Estimates, from a fitted model

# ML-estimated volume per atom [Å³]; ML-estimated Debye temperature [kelvin]; ML-estimated Young modulus [gigapascals]; ML-estimated coefficient of linear thermal expansion [10⁻⁶ K⁻¹]
CsCu5Te3 | 23.3 172 41.6 26.0
EuLiAsO3 | 14.52 330 81 15.0
Os2Cl6 [R-3c] | 22.5 171 33.2 23.7
TmP3H6Se9 | 21.0 175 21.7 22.3
Ce2MgGa12 | 19.69 287 97 17.2
Rb2Mg3Se4O12 | 15.61 317 57 23.1
CdH5VC2O4 [Pmn21] | 10.53 308 35.4 19.2
CoAg2GeO4 [I-42m] | 13.42 243 53 6.7